Machine-learning estimates, not calculations

| formula | method | remark | result |
|---|---|---|---|
| Re(101̄1) on a Sr₂PdO₃(001) substrate | ML-r²SCAN+rVV10 | this method failed a lab check: work of separation | work of separation per unit area 1.72 J/m^2 |
| ThNi₂(101̄0) on a Ho(0001) substrate | ML-r²SCAN+rVV10 | - | work of separation per unit area 3.98 J/m^2 |
| Nb₂₁S₈(100) on a Mn₂Au(001) substrate | ML-r²SCAN+rVV10 | - | work of separation per unit area 3.09 J/m^2 |
| PbSe(110) on a PbF₄(001) substrate | ML-r²SCAN+rVV10 | - | work of separation per unit area 1.11 J/m^2 |
| LuIr₂(100) on a tetragonal HfO₂(100) substrate | ML-r²SCAN+rVV10 | this method failed a lab check: work of separation | work of separation per unit area 2.42 J/m^2 |
| TmIn₃(111) on a CaMg₂Bi₂(0001) substrate | ML-r²SCAN+rVV10 | this method failed a lab check: work of separation | work of separation per unit area 0.98 J/m^2 |
| La₃TaO₇(100) on a CaGeN₂(001) substrate | ML-r²SCAN+rVV10 | - | work of separation per unit area 1.25 J/m^2 |
| I4/mmm NbPd3(112) on I41/amd Sn(100) | ML-r²SCAN+rVV10 | - | work of separation per unit area 2.62 J/m^2 |
| R-3 MgPdF6(11-20) on P63mc BeO(10-10) | ML-r²SCAN+rVV10 | - | work of separation per unit area 0.55 J/m^2 |
| Pm-3m NbIr3(100) on I4/mmm Ba2PbO4(001) | ML-r²SCAN+rVV10 | this method failed a lab check: work of separation | work of separation per unit area 2.28 J/m^2 |
| Fe(110)/orthorhombic perovskite-type LaScO₃(001) interface | ML-r²SCAN+rVV10 | this method failed a lab check: a work of adhesion's change between two substrates | interface separation energy 1.75 J/m^2 |
| BaAg₂(112) on a Rb₂PtS₂(011) substrate | ML-r²SCAN+rVV10 | this method failed a lab check: work of separation | work of separation per unit area 0.61 J/m^2 |